Surrogate-model predictions

When R-3m HgIn(01-12) on Fd-3m LiZn(110) is calculated with ML-r²SCAN+rVV10, the work of separation is 1.56 J/m^2.